{"compound": "Be3MgO4", "space_group": "I-42m", "method": "ML-r²SCAN", "maximum k_t² [%]": 1.12}
{"compound": "Ag2BaSe4Sn", "space_group": "P3_121", "method": "ML-r²SCAN", "maximum k_t² [%]": 0.24}
{"compound": "Ag3Mg2O6Sb", "space_group": "P3_112", "method": "ML-r²SCAN", "maximum k_t² [%]": 0.00}
{"compound": "BaP2N4", "space_group": "Cc", "method": "ML-r²SCAN", "maximum k_t² [%]": 5.61}
{"compound": "B5F3MgO7", "space_group": "Cmc2_1", "method": "ML-r²SCAN", "maximum k_t² [%]": 2.48}
{"compound": "InMnTe4Y", "space_group": "I-4", "method": "ML-r2SCAN+rVV10 and PBEsol+U", "maximum k_t² [%]": 0.34}
{"compound": "CrSnCuO6", "space_group": "P42nm", "method": "ML-PBEsol+U", "maximum k_t² [%]": 0.26}
{"compound": "Ba2Ge2MgO7", "space_group": "P-42_1m", "method": "ML-r2SCAN+U and HSE06", "maximum k_t² [%]": 0.06}